Estimates only: a machine-learned model predicted what each named method would give, and no value below is a calculation or measurement. Some random noise has been added.

System: a single S interstitial adjacent to interstitial vanadium in Si2N2O; functional: surrogate HSE06; association energy (energy released on pairing, with all species neutral): about 4.9 eV.
Note on a pair of adjacent defects in monolayer MoSe2 comprising an added Pt atom on top of the layer and As occupying one Se site: defect binding energy (pair and separate parts all uncharged, positive means bound) with surrogate HSE06 is 1.9 eV.
In the surrogate HSE06 description of a single Pt adatom in the first coordination shell of one C atom adsorbed on the sheet in monolayer MoSe2, the defect binding energy (pair and separate parts all uncharged, positive means bound) is 2.5 eV.
The surrogate HSE06 value of the binding energy (energy released when two neutral defects form a neutral pair) for the Ti interstitial paired with a single Bi atom replacing O at nearest-neighbour distance in fluorite CeO2 is about 1.9 eV.
Surrogate HSE06 neutral binding energy (referenced to the two isolated neutral defects, positive if pairing is favoured) for Te substituting for O immediately neighbouring the Zr_i defect in Cu2O (Pn-3m): 0.5 eV.
For substitutional Sr on the Ge site in the first coordination shell of the Cr interstitial in GeO2 (P42/mnm), the neutral-pair binding energy (positive when the pair is more stable than its separate neutral parts) expected from surrogate HSE06 is 5.5 eV.
With the surrogate HSE06 functional, the neutral-state binding energy for the 1NN complex of the Pt-on-Si substitution with one Bi atom in place of a host O atom in orthorhombic Si2N2O works out to about 3.41 eV.
The surrogate HSE06 value of the pair binding strength (energy by which the neutral pair lies below its separate neutral constituents) for a single Cu interstitial and the Sb_Ga substitutional defect side by side in In0.5Ga0.5As, with In and Ga in alternate (001) planes (the real alloy is mostly random) is 0.13 eV.
The surrogate HSE06 neutral binding energy (referenced to the two isolated neutral defects, positive if pairing is favoured) for the C interstitial paired with an interstitial Ta atom at nearest-neighbour distance in BN (P63/mmc) is 3.84 eV.
The value we adopt for the surrogate HSE06 neutral-pair binding energy of an extra Hf atom between lattice sites paired with one In atom in place of a host Si atom at nearest-neighbour distance in 3C-SiC is about 3.0 eV.
The surrogate HSE06 functional places the pairing energy (isolated neutral defects minus neutral pair, positive if bound) for one Ti atom in an interstitial position paired with a single O vacancy at nearest-neighbour distance in rock-salt MgO at 3.3 eV.
Modelling the vanadium interstitial and Al on the Mo sublattice side by side in bulk 2H-MoS2 with surrogate HSE06, one finds that the pair dissociation energy (energy needed to split the neutral pair into isolated neutral defects) is 1.38 eV.
For a system consisting of the nearest-neighbour configuration of O on the As sublattice and O substituting for As in zinc-blende BAs, the surrogate HSE06 binding energy (energy released when two neutral defects form a neutral pair) is about 1.61 eV.
In the surrogate HSE06 description of an interstitial Mo atom as a nearest neighbour of substitutional Be on the Hf site in monoclinic HfO2, the association energy (energy released on pairing, with all species neutral) is 6.32 eV.
For the nearest-neighbour configuration of Sc on the Te sublattice and Ba on the Te sublattice in monolayer MoTe2, the neutral-state binding energy expected from surrogate HSE06 is 0.3 eV.
[surrogate HSE06] The neutral-pair binding energy (positive when the pair is more stable than its separate neutral parts) for the N monovacancy and a single vanadium interstitial on neighbouring sites in bulk hexagonal BN is 3.71 eV.
With exchange and correlation described by surrogate HSE06, the association energy (energy released on pairing, with all species neutral) for Cu at an interstitial site immediately neighbouring Ru occupying one La site in La2O3 (P-3m1) is 1.98 eV.
The surrogate HSE06 number for the binding energy (cost of moving the two defects far apart, all species neutral) of an interstitial S atom in the first coordination shell of the Pt interstitial in α-Al2O3 is 5.3 eV.
